| compound | space group | theory | bulk modulus B [GPa] |
|---|---|---|---|
| tetragonal RbNa$_{2}$Cd$_{2}$F$_{7}$ | I4/mmm | ML-r²SCAN | 58 |
| orthorhombic Fe$_{3}$Co$_{2}$Ir$_{9}$ | Pmm2 | ML-r²SCAN | 282 |
| SrHfIn4Cu4Au | F-43m, No. 216 | ML-r²SCAN | 86 |
| orthorhombic CuZnO$_{2}$ | Pnnm | ML-r2SCAN+U | 137 |